Estimated by a model fitted to DFT

ML-r2SCAN+rVV10 run on tetragonal Nb4N5(100)/hexagonal AlB2(0001) interface finished: work of separation = 2.83 J/m²
ML-r2SCAN+rVV10 run on rhombohedral NiCl2(0001)/β-PbF2(111) interface finished: work of separation = 0.28 J/m²
ML-r2SCAN+rVV10 run on I4/mmm VNi3(112) on P6/mmm YCu5(11-21) finished: work of separation = 3.92 J/m²
ML-r2SCAN+rVV10 run on film of RuAl(110) on GeO2(0001) (quartz type) (remark: this method failed a lab check: a work of adhesion's change between two substrates) finished: work of separation = 0.56 J/m²
ML-r2SCAN+rVV10 run on anti-ThCr2Si2-type Gd2BiO2(103)/cubic MgAu(111) interface finished: work of separation = 1.19 J/m²
ML-r2SCAN+rVV10 run on δ-Ni2Si(101)/orthorhombic PtSi(100) interface finished: work of separation = 3.33 J/m²
ML-r2SCAN+rVV10 run on hexagonal PtSb(10-11)/CrB-type TaB(001) interface finished: work of separation = 3.7 J/m²
ML-r2SCAN+rVV10 run on Fm-3m TbAs(100) on Pa-3 RuSe2(100) (remark: this method failed a lab check: work of separation) finished: work of separation = 1.17 J/m²
ML-r2SCAN+rVV10 run on film of Os(0001) on orthorhombic perovskite-type NaTaO3(120) (remark: this method failed a lab check: a work of adhesion's change between two substrates) finished: work of separation = 1.1 J/m²
ML-r2SCAN+rVV10 run on C2/c GdNbO4(010) on P21/c TaON(111) finished: work of separation = 1.08 J/m²
ML-r2SCAN+rVV10 run on hexagonal Pd2Si(11-21)/tetragonal W5Si3(101) interface finished: work of separation = 3.48 J/m²
ML-r2SCAN+rVV10 run on tetragonal HfH2(101)/orthorhombic Ag3Sn(001) interface finished: work of separation = 1.74 J/m²